GaAsO4 (P3121), Mg at the Ga position by ML-HSE06 (remark: further charges may be stable) -> (0/−) acceptor level above the valence band 1.25 eV